Wherever a method is named below, the value is a machine-learned estimate of what it would give, not a calculation or measurement. Some random noise has been added.

In this work, the segregation energy (best interface site versus semiconductor bulk, negative values favour pile-up) for one Sc atom in an interstitial position sitting between the PtSi film and the SiGe(110) surface (remark: an idealized interface) at the estimated r2SCAN level is -2.79 eV.
Our estimated HSE06 estimate of the binding energy (energy released when two neutral defects form a neutral pair) for the Sc-on-Si substitution next to F occupying one Ge site in SiGe, ordered as zinc blende (the real alloy is random) is 3.4 eV.
Checked the estimated HSE06 neutral-state binding energy for the product of interstitial Cr falling into a vacant P site in GaP (F-43m) and got 2.5 eV.
Estimated interface segregation energy (lowest-energy interface site minus semiconductor bulk site) for an extra Al atom between lattice sites sitting between the Hf3Ge2 (U3Si2 type) film and the Si(001) surface (remark: an idealized interface) (estimated r2SCAN): -1.51 eV.
The estimated HSE06 data give the binding energy (energy released when two neutral defects form a neutral pair) for the Sb-on-Si substitution as a nearest neighbour of Co occupying one Si site in silicon as 1.5 eV.
Question: For silicon with vanadium at an interstitial site sitting right next to a single H atom replacing Si, what is the defect binding energy (pair and separate parts all uncharged, positive means bound) in estimated HSE06? Answer: 2.95 eV.
The table lists the estimated HSE06 defect binding energy (pair and separate parts all uncharged, positive means bound) for the Br_Sb substitutional defect in the first coordination shell of the F-on-Sb substitution in zinc-blende GaSb as 1.88 eV.
At the estimated HSE06 level, the sequential binding energy (energy with which the preformed neutral cluster holds one further neutral interstitial) for an extra Zn atom between lattice sites added to a single Te4V defect in Si (Fd-3m) is 0.4 eV.
Within the estimated HSE06 approximation, the neutral-pair binding energy (positive when the pair is more stable than its separate neutral parts) for a defect pair in 3C-SiC with an interstitial Pd atom next to Ca substituting for Si takes the value about 3.0 eV.
When Bi on the Ge sublattice as a nearest neighbour of one Si atom in place of a host Ge atom in germanium is treated with estimated HSE06, the neutral binding energy (referenced to the two isolated neutral defects, positive if pairing is favoured) is 0.4 eV.
Checked the estimated r2SCAN interfacial segregation energy for Zn substituting for Ge at the boundary between Ge(001) and a film of amorphous Lu0.8Nb0.2O1.7 (remark: an idealized interface; a learned potential made the glass) and got -0.40 eV.
